Properties predicted by machine learning for real and hypothetical materials (not first-principles results):

| Formula | Space group | Functional | Result |
|---|---|---|---|
| tetragonal WNi6Pd | No. 123 | ML-r2SCAN | interband part of Im ε(ω) at a photon energy of 1 eV 75 |
| tetragonal Zr5Ru4Mg | No. 123 | ML-r2SCAN | R(450 nm) 49.0 % |